Estimates for ideal, clean interfaces

{"compound": "film of SrN6(001) [Fddd] on Cs2O(0001) [R-3m]", "method": "estimated r2SCAN+rVV10", "separation work [J m-2]": 0.3}
{"compound": "film of MoO2(10-1) [P21/c] on Zr3O(0001) [R-3c]", "method": "estimated r2SCAN+rVV10", "separation work [J m-2]": 4}